1. SrZrO3/Ba0.5Sr0.5TiO3 on Ba0.5Sr0.5HfO3(001): an ML model of a dielectric-dependent hybrid + spin-orbit coupling (remark: this method failed a lab check) conduction band offset of the second layer with respect to the first layer -1.90 eV